A fitted model's guesses for materials that may not exist (not simulated directly):

BaMnO2 in C2
functional: ML-r2SCAN
bulk modulus: 79 GPa

CdCN3H6Cl3 in Cc, monoclinic
functional: ML-r²SCAN and r²SCAN+rVV10
electronic permittivity: 2.76

Imma Zn2SnO4(100) [spinel (110)] on Ia-3 Dy2O3(110)
functional: ML-r²SCAN+rVV10 with HSE06 band edges
remark: 4f levels left out
valence offset (film less substrate): 0.34 eV

Tb2O3 in P-3m1
functional: ML-r2SCAN
static dielectric constant: 19.4

Ba5Sb in P4/mmm, (113) surface
functional: ML-RPBE
adsorption energy of O by RPBE: -2.53 eV

CrNi9Sn2 in P4/mmm
functional: ML-r2SCAN
formation energy: -0.06 eV/atom

Fm-3m Co2FeAl(110) on I-42d CuGaS2(110)
functional: ML-r²SCAN+rVV10
remark: this method failed a lab check
work of separation: 1.86 J/m²

Co2Al2Ge in P-3m1
functional: ML-PBEsol
formation energy: -0.46 eV/atom

amorphous Si36H26C27N11 at 2.510 g/cm³
functional: ML-r²SCAN+rVV10
remark: a learned potential made the glass
Young's modulus: 201 GPa

Li5Ni4H in P63/mmc, hexagonal
functional: ML-r²SCAN+rVV10
shear modulus: 38.8 GPa

NaErSe2 in R-3m, neutral Se vacancy, Se-rich
functional: ML-r²SCAN+rVV10
formation energy: 5.05 eV

ScRu2Al(210) surface in Fm-3m, cubic
functional: ML-r2SCAN
work function: 3.84 eV

rhombohedral RbYS2(0001) covered by cubic aluminum phosphide (110)
functional: ML-r²SCAN+rVV10
remark: this method failed a lab check
work of separation: 0.21 J/m²

amorphous SiO2/HfO2 stack with an oxide layer whose cations are 50% strontium and 50% lanthanum
functional: ML-r2SCAN
remark: a learned potential made the glass; this method failed a lab check; the HfO2 is largely crystalline
threshold shift: -0.947 V

amorphous Hf84Si10Zr6 oxynitride with 65% N
functional: ML-r²SCAN with HSE06's shift
remark: a learned potential made the glass; this method failed a lab check
estimated Tauc gap: 3.08 eV

Ca2Pt2In in P4/mbm, tetragonal
functional: ML-r2SCAN
estimated band gap: 0.00 eV

Ta7NiSn16MoW in I4/mmm
functional: ML-r2SCAN
formation energy: 0.08 eV/atom

ordered Hg0.5Zn0.5S in P-4m2, tetragonal
functional: ML-r²SCAN and r²SCAN+rVV10
electronic permittivity: 7.06

Ta2Ni3S8 in Pbam, orthorhombic, cobalt substituting for nickel
functional: ML-HSE06
remark: further charges may be stable
transition level above valence band (+1/0): 0.37 eV

RbNbN2 in Fd-3m, cubic
functional: ML-r2SCAN
shear modulus: 34.1 GPa

amorphous Hf48Ga32Si20 oxide
functional: ML-r2SCAN
remark: a learned potential made the glass
static dielectric constant: 12.6

β-Al1.25In0.5Ga0.25O3/β-Al0.5In0.25Ga1.25O3 (substrate: β-Ga2O3(010))
functional: an ML model of a dielectric-dependent hybrid with spin–orbit coupling
remark: this method failed a lab check
electron barrier from the first layer into the second: -0.17 eV

CaNiGe2O6 in P42/nmc
functional: ML-r2SCAN
electronic permittivity by r2SCAN: 3.72

molybdenum(110)/Si-terminated lanthanum oxyorthosilicate (010) (X1 oxyorthosilicate type) interface
functional: ML-r²SCAN+rVV10 with HSE06 band edges
electron barrier: 1.86 eV